Estimates, from a fitted model

# ML-estimated Debye temperature [K]; ML-estimated formation enthalpy [eV/atom]
Cd2EuSi2 (I4/mmm): 259, -0.34
LuBr6Zn6: 181, -1.10
AgY2RbSe4: 216, -1.69
Ge54Ag17: 255, 0.09
BCoO3: 741, -1.95
Ga0.05B0.95N (P-6m2): 804, -1.24
V2.9Co0.1Si: 517, -0.46
AuCoCa: 228, -0.34
Bi2Ir3.5S1.2Se0.8 (C2/m): 180, -0.20
NbPdGe: 311, -0.53
Tc2La (P63/mmc): 176, -0.01
SrSi4: 423, -0.24
Ga4GeTe7: 189, -0.43
Pt7Rb3: 185, -0.16
Ir0.675C0.225Sb0.84Se: 262, -0.36
ZnSiSb2: 280, -0.06
MgZrAs2: 338, -0.98
Cu2O14Re3Rh: 269, -1.38
KGe2As2: 232, -0.30
Al2Ca3Si3S12: 388, -1.48
Zr0.0959Al0.924Ti0.974B0.0061: 506, -0.40
AuMnAs (Pnma): 192, -0.19
SnPd2Pt: 291, -0.56
MgAl0.95Pt0.05Ge: 330, -0.22
LaNi2P1.83Ge0.17: 416, -1.01
EuPd0.5Au1.5Si2: 238, -0.62
As1.58S0.3627Se0.0273Zr: 371, -1.13
Cd2Si: 273, 0.02
Fe0.72Ni0.28: 403, -0.01
Au0.1Ga0.9: 238, -0.11
ZrSnS2: 262, -1.33
Pt6LuGe6: 239, -0.59